Rough figures, taken from calculations and perturbed at random.

At the approximate HSE06 hybrid DFT level, the pair binding energy (neutral defects, energy cost of separating the pair) for C incorporated on the N sublattice paired with Ge incorporated on the Ga sublattice in wurtzite GaN (No. 186) is about 3.82 eV.
Modelling H_i at the In0.25Ga0.75As/GaAs(001) heterointerface (1.56×10¹⁴ per cm²) with approximate HSE06 hybrid DFT, one finds that the bulk-to-interface segregation energy ΔE_seg (In0.25Ga0.75As bulk reference) is 0.0 eV.
The approximate r2SCAN with HSE06 band edges value of the electron Schottky barrier for the Si (111)–HfN interface (remark: this method failed its lab check) is 0.92 eV.
At the approximate r2SCAN with HSE06 band edges level, the hole Schottky barrier for Ta3Pt on top of a-SiO2 (remark: a learned potential made the glass; doubtful) is about 4.74 eV.
Method: approximate r2SCAN meta-GGA; property: unrelaxed W_sep; structure: crystalline Mo on top of a-HfO2, interfacial oxygen 2 nm⁻² (remark: a learned potential made the glass); value: about 2.86 J/m2.
Q: What is the approximate r2SCAN meta-GGA bulk-to-interface segregation energy ΔE_seg (GaSb bulk reference) for Cu_i at the InAs/GaSb(001) heterointerface (1.33×10¹⁴ per cm²)? A: -0.1 eV.
For O incorporated on the F sublattice paired with O incorporated on the F sublattice in fluorite CaF2, the pair binding energy (neutral defects, energy cost of separating the pair) expected from approximate HSE06 hybrid DFT is about 1.43 eV.
In the case of Al incorporated on the Ga sublattice paired with a H interstitial in wurtzite GaN, the (+/-) charge transition level below the CBM from approximate HSE06 hybrid DFT is 0.28 eV.
For the interfacial segregation energy (Ge bulk reference) for N substituting for Ge at the interface between GaAs and the Ge(001) substrate (0.78×10¹⁴ per cm²), the approximate r2SCAN meta-GGA value is -0.52 eV.
Approximate r2SCAN meta-GGA | As on Si's site next to As on Si's site in diamond cubic Si (Fd-3m) | (+/0) charge transition level above the VBM | 0.32 eV
Based on approximate r2SCAN+rVV10, the W_sep for R-3m Sb2Te2Se(0001) on R-3m GeSb2Te4(0001) is estimated at 0.4 J/m2.
